- CrAgP<sub>2</sub>Te<sub>6</sub> bilayer: ML-r2SCAN+rVV10 (remark: this method failed a lab check) work of separation 0.29 J/m²
- Pt<sub>2</sub>NbTe<sub>2</sub> bilayer: ML-r2SCAN+rVV10 (remark: this method failed a lab check) work of separation 0.41 J/m²
- CoI<sub>3</sub> bilayer: ML-r2SCAN+rVV10 (remark: this method failed a lab check) work of separation 0.24 J/m²
- MoCdTeO<sub>6</sub> bilayer: ML-r2SCAN+rVV10 (remark: this method failed a lab check) work of separation 0.55 J/m²